Properties predicted by machine learning (not calculations).

With ML-r2SCAN+rVV10, we obtain for CsCaIBr2 (No. 140) a hole DOS effective mass of 4.8 m_e.